Estimates, from a fitted model

For each compound: ML-estimated elastic constant C11 [gigapascals]; ML-estimated volume per atom [Å³]; ML-estimated formation enthalpy [eV/at.]
hexagonal KRbSeO4 (P63): 46.9 18.38 -1.64
cubic Mo3Sb3.77Te3.23 (Im-3m): 165 23.1 -0.21
CuSi: 182 14.02 -0.04
ZrCl4O12: 45.1 14.85 -0.56
ordered Cs0.5Rb0.5Cl: 36.9 35.8 -2.27
cubic Pd0.89Mn0.11 (Fm-3m): 214 14.81 -0.16
HgPdBr3: 27.7 28.2 -0.52
Co3NiF11: 91 12.18 -2.11